# Estimates from a network trained on simulations for real and hypothetical materials

crystal  space group  system  method  remark  result
(118)-oriented Ni2O5P surface  No. 141  -  ML-DFT-r2SCAN  -  electron work function 6.71 eV
amorphous Mn57B34Hf9 oxynitride with 19% N  -  -  ML-r2SCAN with HSE06's shift  a learned potential made the glass; this method failed a lab check  estimated Tauc bandgap Eg 3.69 eV
Re (10-10)–HfS2 monolayer interface  -  -  ML-r2SCAN+rVV10  -  unrelaxed work of adhesion 2.18 J/m^2
a-Ge0.37Sb0.13S0.5  -  -  ML-DFT-HSE06  a learned potential made the glass  estimated bandgap without tail states 1.99 eV
MgLa4  No. 139  -  ML-optB86b-vdW  -  estimated VBM–CBM gap 0.00 eV
(103)-oriented InCSO3F3 surface  No. 2  -  ML-r2SCAN+rVV10  -  ionisation energy 6.81 eV
VHf2B6  No. 191  -  ML-DFT-r2SCAN  -  E_form -0.91 eV/atom
(001)-oriented CdTeO3 surface  No. 62  -  ML-RPBE  -  H adsorption energy (RPBE) 0.94 eV
(111)-oriented Ce4Te3 surface  No. 220  -  ML-r2SCAN+rVV10  -  electron work function 2.98 eV
InAlP2 (001) with a NiGe overlayer  -  -  ML-DFT-r2SCAN  -  interface energy E_int 1.00 J/m^2
a-Y0.45Hf0.28Sr0.27O1.505  -  -  ML-r2SCAN+rVV10  a learned potential made the glass  elastic modulus 96 GPa
LaCsGeSe4  No. 4  -  ML-r2SCAN+rVV10  -  effective hole mass 0.95 mₑ
Ba2ZnMoO6  Fm-3m  Eu on Ba's site  ML-r2SCAN with HSE06 band edges  further charges may be stable  (+1/0) defect level above the top of the valence band 2.25 eV
CuS  No. 14  -  ML-r2SCAN+rVV10  -  E_form -0.23 eV/atom
Al0.5625Ga0.4375Sb/In0.375Al0.625As0.625Sb0.375 on a (001) InAs substrate  -  -  ML-HSE06 with spin–orbit coupling  this method failed a lab check  ΔEv (Al0.5625Ga0.4375Sb relative to In0.375Al0.625As0.625Sb0.375) 0.33 eV
ScF7Se  No. 8  -  ML-r2SCAN+rVV10  -  E_form -2.89 eV/atom
R-3m LaCuO2 (01-12)/Fm-3m NaCl (100) interface  -  -  ML-r2SCAN+rVV10  this method failed a lab check  W_sep 0.51 J/m^2
Cd2LiF5  No. 63  -  ML-r2SCAN0  -  E_form -2.66 eV/atom
β-Al1.5In0.25Ga0.25O3/β-AlGaO3 on a (001) β-AlGaO3 substrate  -  -  an ML model of a dielectric-dependent hybrid with spin–orbit coupling  this method failed a lab check  ΔEv (β-Al1.5In0.25Ga0.25O3 relative to β-AlGaO3) -0.12 eV
Ta3SiTe6 bilayer  -  -  ML-r2SCAN+rVV10  this method failed a lab check  work of separation W_sep 0.362 J/m^2
Y2Sn2P3Ru10Au  No. 123  -  ML-DFT-r2SCAN  -  plasma frequency 3.18 eV
MgTl2F4  No. 139  -  ML-DFT-r2SCAN  -  E_form -2.75 eV/atom
NbMnNi4  F-43m  -  ML-DFT-r2SCAN  -  estimated VBM–CBM gap 0.00 eV
ScN  No. 216  Sc_i migration, ion charge: 3, path: the easiest  ML-HSE06 on a learned potential's paths  -  activation energy for migration 1.75 eV